These calculated values have been blurred a little, so none is exact

Task: estimate the approximate HSE06 result for N on C's site next to S on C's site in 4H-SiC (remark: at or just beyond a band edge in HSE06).
Answer: energy of the 0/-1 transition above the valence band top 2.92 eV

Task: estimate the approximate HSE06 result for interstitial iron in silicon.
Answer: +1/0 thermodynamic level (from VBM) 0.76 eV

Q: What does approximate HSE06 give for a single Si vacancy paired with a single H interstitial at nearest-neighbour distance in β-Si3N4 (P63/m) (remark: the host may rearrange around v_Si–H_i(-1))?
A: The E(-1/-3) − E_VBM is 2.36 eV.

Task: estimate the approximate HSE06 result for a single Be atom replacing B with the Si-on-B substitution as its nearest neighbour in h-BN (remark: Be_B–Si_B(-2) may not be converged).
Answer: 0/-2 charge-state transition energy above the VBM 4.33 eV

Task: estimate the approximate HSE06 result for Sn on the Si sublattice and a single O interstitial on neighbouring sites in α-quartz SiO2.
Answer: transition level above valence band (+2/+1) 0.91 eV

Task: estimate the approximate HSE06 result for a complex of Ca at an Al site and a Hf atom occupying an Al site in wurtzite AlN (P63mc).
Answer: +1/0 ionization level above the VBM 1.19 eV

Task: estimate the approximate HSE06 result for a vacancy on the oxygen site in quartz-type GeO2.
Answer: transition level above valence band (+2/0) 2.24 eV

Q: What does approximate HSE06 give for N on the O site in C-type Sc2O3?
A: The transition level above valence band (+2/0) is 1.49 eV.

Task: estimate the approximate HSE06 result for La at an Al site paired with a Zr_Al substitution in α-Al2O3 (remark: some electrons of La_Al–Zr_Al(-2) may be the host's own).
Answer: position of the -1/-2 level above the VBM 8.04 eV

Q: What does approximate HSE06 give for Al on Hf's site next to Ti on Hf's site in Hf0.5Zr0.5O2 in hafnia's polar orthorhombic form, with Hf and Zr in alternate (001) planes (remark: Al_Hf–Ti_Hf(+1) can rearrange into a lower defect; Al_Hf–Ti_Hf can rearrange into a lower defect; the host may rearrange around Al_Hf–Ti_Hf(+1))?
A: The +1/0 level, VBM-referenced is 1.04 eV.

Task: estimate the approximate HSE06 result for barium in place of one hafnium atom next to barium at a hafnium site in baddeleyite-type HfO2 (remark: Ba_Hf–Ba_Hf(-2) has rearranged away from the named sites).
Answer: E(-2/-4) − E_VBM 2.34 eV

Q: What does approximate HSE06 give for the F_O-N_O complex in HfSiO4 (I41/amd)?
A: The position of the +3/+2 level above the VBM is 0.93 eV.

Task: estimate the approximate HSE06 result for Mg on C's site next to a vacancy of C in diamond.
Answer: transition level for +1/0 relative to the VBM 0.22 eV

Task: estimate the approximate HSE06 result for Sc occupying one Zr site and Sc occupying one Zr site on neighbouring sites in baddeleyite (ZrO2).
Answer: thermodynamic charge transition level (0/-2) from the valence band 0.88 eV

Q: What does approximate HSE06 give for C in place of one S atom in 2H-WS2?
A: The -1/-2 level, VBM-referenced is 1.58 eV.

Q: What does approximate HSE06 give for a complex of C substituting for Ga and the C-on-Ga substitution at nearest-neighbour separation in wurtzite GaN (P63mc)?
A: The (-1/-2) level measured from the valence band maximum is 2.62 eV.

Q: What does approximate HSE06 give for calcium in place of one gallium atom paired with a gallium vacancy in monoclinic Ga2O3 (remark: Ca_Ga–v_Ga(-3) may not be converged; Ca_Ga–v_Ga can rearrange into a lower defect)?
A: The -1/-3 charge-state transition energy above the VBM is 2.05 eV.

Task: estimate the approximate HSE06 result for C replacing a S atom next to O on the S site in molybdenite (MoS2) (P63/mmc) (remark: C_S–O_S(-1) has its parts in two layers; at or just beyond a band edge in HSE06).
Answer: -1/-2 ionization level above the VBM 1.17 eV

Q: What does approximate HSE06 give for a nearest-neighbor pair of a H atom at an interstitial site and a vacancy on the In site in c-In2O3 (remark: the host may rearrange around v_In–H_i(+1))?
A: The transition level above valence band (+1/-2) is 2.1 eV.

Q: What does approximate HSE06 give for one C atom in place of a host Si atom adjacent to P at a site normally held by Ge in zinc-blende SiGe (an ordered alloy) (remark: C_Si–P_Ge(+1) can rearrange into a lower defect; C_Si–P_Ge(0) can rearrange into a lower defect)?
A: The transition level above valence band (+1/0) is 0.43 eV.

Q: What does approximate HSE06 give for a vacant Se site in zinc-blende ZnSe (F-43m) (remark: at or just beyond a band edge in HSE06)?
A: The energy of the 0/-2 transition above the valence band top is 2.64 eV.

Q: What does approximate HSE06 give for the F_O-V_Sn complex in rutile SnO2 (remark: the host may rearrange around F_O–v_Sn(0); F_O–v_Sn can rearrange into a lower defect)?
A: The 0/-2 thermodynamic level (from VBM) is 1.3 eV.

Q: What does approximate HSE06 give for cadmium at a gallium site paired with cadmium at a gallium site in zinc-blende GaP?
A: The -1/-2 level, VBM-referenced is 0.7 eV.